Output of a DFT surrogate for materials that may not exist

| crystal | symmetry | case | theory | remark | result |
|---|---|---|---|---|---|
| a-Zn₀.₆₄Sn₀.₂Hf₀.₁₆O₁.₃₆ | - | - | ML-r2SCAN+rVV10 | a learned potential made the glass | density 6.7 g/cm³ |
| Au5Ga | C2/m | - | ML-DFT-r2SCAN | - | estimated band gap 0.0 eV |
| Cd4TeSeS2 | I-42m | interstitial H | ML-DFT-HSE06 | further charges may be stable | transition level above valence band (+1/0) 1.6 eV |
| trigonal Ra₃Sc₂MoO₉ | P3̄m1, no. 164 | - | ML-DFT-r2SCAN | - | hole mass 2.2 m_e |
| (112̄0)-oriented hexagonal Ca₃(BO₃)As surface | P6₃/mmc, no. 194 | - | ML-r2SCAN+rVV10 | - | ionization energy 2.9 eV |
| orthorhombic Li₃YVAsO₈ | Ima2, no. 46 | neutral O vacancy (Vac_O), at the O-rich extreme | ML-DFT-r2SCAN | - | defect formation energy 2.3 eV |
| orthorhombic Rb₃ReO₅ | P2₁2₁2₁, no. 19 | - | ML-r2SCAN0 | - | estimated band gap 5.6 eV |
| Sr(111) bonded to ScB₂(101̄1) (aluminium diboride type) | - | - | ML-r2SCAN+rVV10 | this method failed a lab check | work of separation 1.6 J/m² |
| orthorhombic magnesium diselenite | Pbcn, no. 60 | - | ML-DFT-r2SCAN | - | mean linear thermal expansion at 300 K 10 ppm/K |
| orthorhombic Ba₄MgSi₂N₆ | Fddd, no. 70 | S-on-N substitution (S_N) | ML-r2SCAN with HSE06 band edges | further charges may be stable | transition level above valence band (+1/0) 2.4 eV |
| Sr4Ca2Mg13Ir4N6 | I-42m | - | ML-DFT-r2SCAN | - | plasma frequency 2.6 eV |
| interface between IrSi and F-terminated diamond(100) | - | - | ML-r2SCAN with HSE06 band edges | this method failed a lab check | electron barrier 1.7 eV |